Machine-learning estimates, not calculations

ML-r2SCAN predicts that the 0 state of Fe(Ti) diffusing via V(Ti) in TiO2 (rutile) has a migration enthalpy of 1.91 eV.